# Learned estimates of DFT results for real and hypothetical materials (not simulated directly)

| Compound | Space group | Functional | Result |
|---|---|---|---|
| Sr3Ca3Mg2P6 | P312 | ML-r2SCAN | ionic dielectric constant ε_ion 8 |
| film of SrHg(110) [Pm3̄m] on Al(110) [Fm3̄m] | - | ML-r2SCAN+rVV10 | work function of SrHg minus that of Al -1.3 eV |